tetragonal Ti3TaMg2 in P4/mmm, no. 123; ML-DFT (r2SCAN); plasma energy: 2.64 eV
Pr5CoSb3 in P63/mcm; ML-DFT (r2SCAN); plasma energy: 1.90 eV
tetragonal La2Ga2Ni21Rh52 in I4/mmm, no. 139; ML-DFT (r2SCAN); plasma energy: 3.37 eV
orthorhombic Ta3Pd2Cu in Cmmm, no. 65; ML-DFT (r2SCAN); plasma energy: 5.75 eV
hexagonal Hf6ZnSb2 in P-62m, no. 189; ML-DFT (r2SCAN); plasma energy: 2.69 eV
tetragonal SrIrIn6 in P4/mmm, no. 123; ML-DFT (r2SCAN); plasma energy: 4.94 eV
tetragonal CaMg4Sc6Si6 in P4/mmm, no. 123; ML-DFT (r2SCAN); plasma energy: 2.19 eV
hexagonal NaCaPt4 in P6_3mc, no. 186; ML-DFT (r2SCAN); plasma energy: 4.48 eV
monoclinic Zr3Ti6Ni7Au6 in Cm, no. 8; ML-DFT (r2SCAN); plasma energy: 2.07 eV
FeNbTe in F-43m; ML-DFT (r2SCAN); plasma energy: 3.59 eV
orthorhombic La6Cu5Al in Cmmm, no. 65; ML-DFT (r2SCAN); plasma energy: 3.51 eV
triclinic Hf2Sc13Mn15Zn12Se12 in P1, no. 1; ML-DFT (r2SCAN); plasma energy: 1.38 eV
orthorhombic Zn3Ag4Pd9Pt12 in Imm2, no. 44; ML-DFT (r2SCAN); plasma energy: 3.95 eV
Zr3Nb2Al5Ni5 in Cmcm; ML-DFT (r2SCAN); plasma energy: 2.28 eV
Sc3NiAu3 in C2/m; ML-DFT (r2SCAN); plasma energy: 2.97 eV
monoclinic Mg2NiPd8 in C2/m, no. 12; ML-DFT (r2SCAN); plasma energy: 3.48 eV